Learned estimates of DFT results for real and hypothetical materials (not calculations)

- two-layer Ti2SbTe2: ML-r²SCAN+rVV10 (remark: this method failed a lab check) ideal work of separation 0.382 J m⁻²
- Co3Au on amorphous ZrO2: ML-DFT (r2SCAN) (remark: a learned potential made the glass) work per unit area to separate the interface without relaxation 1.06 J m⁻²